Surrogate-model predictions

Calculations on hexagonal NbN(10-10) covered by cubic LaSe(100) with ML-predicted r2SCAN+rVV10 yield a work of separation of 2.1 J/m².
Calculations on tetragonal TaNi₂(110) covered by orthorhombic Nb₃B₄(001) with ML-predicted r2SCAN+rVV10 yield a work of separation of 4.5 J/m².
With ML-predicted r2SCAN+rVV10, we obtain for tetragonal Mo₅Si₃(110) covered by cubic CuAu₃(110) a work of separation of 3.2 J/m².
With ML-predicted r2SCAN+rVV10, we obtain for orthorhombic TaB(010) covered by trigonal Ti₂O(10-10) a work of separation of 5.3 J/m².
Calculations on monoclinic CaAl₄O₇(11-1) covered by cubic LaSn₃(110) with ML-predicted r2SCAN+rVV10 (remark: this method failed a lab check: work of separation) yield a work of separation of 1.4 J/m².
Calculations on orthorhombic CaBr₂(010) covered by orthorhombic Y₃Ge₅(010) with ML-predicted r2SCAN+rVV10 (remark: this method failed a lab check: work of separation) yield a work of separation of 0.6 J/m².
With ML-predicted r2SCAN+rVV10, we obtain for orthorhombic Cu₃Al(100) covered by hexagonal Nb₂GaC(0001) a work of separation of 4.2 J/m².
Calculations on I4/mmm Gd2BiO2(101) on F-43m AlP(110) with ML-predicted r2SCAN+rVV10 (remark: this method failed a lab check: work of separation) yield a work of separation of 1.1 J/m².